Estimated by a model fitted to DFT

corundum (Al2O3), complex formed by N substituting for O and P substituting for Al (NO–PAl) / surrogate DFT-HSE06 / binding energy of the complex (positive = bound) for N_O^{-1} + P_Al^{-4} -> (N_O–P_Al)^{-5} -0.94 eV
4H-SiC in P63mc, Ru on Si's site next to interstitial H / ML-DFT-HSE06 / binding energy of the complex (positive = bound) for Ru_Si^{-1} + H_i^{-1} -> (Ru_Si–H_i)^{-2} 0.26 eV
zinc-blende InP, complex formed by As substituting for In and As substituting for In (AsIn–AsIn) / estimated DFT-HSE06 / binding energy of the complex (positive = bound) for Fermi level at the valence band maximum -0.91 eV
monoclinic HfO2 in P21/c, complex formed by a Li interstitial defect and a N interstitial defect (Li_i–N_i) / ML-predicted DFT-HSE06 / binding energy of the complex (positive = bound) for Fermi level at the conduction band minimum 0.75 eV